{"formula": "hexagonal C(0001) contact to ZnSnO3(11-20)", "xc": "ML-r2SCAN+rVV10 with HSE06 band edges", "remark": "this method failed a lab check", "n-type Schottky barrier height [eV]": -0.14}